Estimates, from a fitted model

Columns: ML-estimated thermal conductivity κ [W/(m K)]; ML-estimated formation enthalpy [eV/atom]; ML-estimated hardness [GPa]; ML-estimated shear modulus [gigapascals]
Eu1 Se3: 2.5, -1.23, 1.69, 20.9
S3 Sb1 Sc1 (No. 62): 1.5, -1.22, 1.67, 21.7
Ba5O4Te0.8Se0.2: 1.6, -2.74, 2.74, 24.5
Ba2 F13 H4 P1: 1.1, -2.87, 1.02, 12.0
Ag3 O4 Sb1: 1.6, -0.80, 2.38, 18.8
SiGa3: 36, -0.05, 3.48, 35.5
As2 Ca1 Ge1 O8: 4.2, -1.98, 6.5, 48.7
O12 Sb4 Si3: 3.6, -2.26, 7.0, 40.8